These calculated values have been blurred a little, so none is exact

According to approximate HSE06, a nearest-neighbor pair of a H interstitial and a Ga atom occupying a Si site in diamond cubic Si in Fd-3m has a charge-conserving binding energy for Ga_Si(-1) + H_i(+1) → Ga_Si–H_i(0) of 0.69 eV.
At the approximate HSE06 level, a nearest-neighbor pair of an Y_Al substitution and yttrium on the aluminum site in α-Al2O3 shows a binding energy of the complex formed via Y_Al(+1) + Y_Al(+1) → Y_Al–Y_Al(+2) of 0.01 eV.
According to approximate HSE06, Lu substituting for Hf and a single Sr atom replacing Hf on neighbouring sites in monoclinic HfO2 (remark: the host may rearrange around Lu_Hf–Sr_Hf(+2); the host may rearrange around Lu_Hf–Sr_Hf(0)) has a transition level below conduction band (+2/0) of 5.83 eV.
According to approximate HSE06, a nearest-neighbor pair of an extra, interstitial N atom and substitutional Mn on the Ga sublattice in wurtzite GaN has a binding energy for E_F pinned at the valence band's top of -0.58 eV.